Rough figures, taken from calculations and perturbed at random

{"formula": "alpha-quartz SiO2", "sg": "P3221", "case": "nearest-neighbour pair of a single Li interstitial and B on the Si sublattice", "xc": "approximate HSE06", "binding energy of the complex formed via B_Si(-1) + Li_i(+1) → B_Si–Li_i(0) [eV]": 0.91}
{"formula": "La2O3", "case": "S on the O site paired with a O vacancy carrying total charge +2, hexagonal", "xc": "approximate HSE06", "migration barrier (within the (0 0 1) plane) [eV]": 1.24}
{"formula": "cubic CdTe", "case": "complex of Ag substituting for Cd and P replacing a Te atom", "xc": "approximate HSE06", "remark": "the host may rearrange around Ag_Cd–P_Te(0); the host may rearrange around P_Te(+1)", "fixed-charge binding energy for Ag_Cd(-1) + P_Te(+1) → Ag_Cd–P_Te(0) [eV]": 0.8}
{"formula": "baddeleyite-type HfO2", "case": "In on Hf's site next to N on O's site", "xc": "approximate HSE06", "binding energy of the +3 complex [eV]": 1.56}
{"formula": "4H-SiC", "case": "1NN complex of P substituting for C with the Be_Si substitutional defect", "xc": "approximate HSE06", "ε(0/-1) referenced to the valence band edge [eV]": 0.85}
{"formula": "monoclinic ZrO2", "sg": "P21/c", "case": "interstitial O paired with the Ta-on-Zr substitution at nearest-neighbour distance", "xc": "approximate HSE06", "remark": "Ta_Zr–O_i(+1) is lower with its parts further apart", "(+2/+1) level measured from the valence band maximum [eV]": 1.29}
{"formula": "α-Al2O3", "case": "C_O-La_Al complex", "xc": "approximate HSE06", "pair binding energy (C_O(0) + La_Al(0) → C_O–La_Al(0)) [eV]": 0.77}
{"formula": "silicon", "case": "Sn occupying one Si site immediately neighbouring one Ga atom in place of a host Si atom", "xc": "approximate HSE06", "transition level above valence band (0/-1) [eV]": 0.28}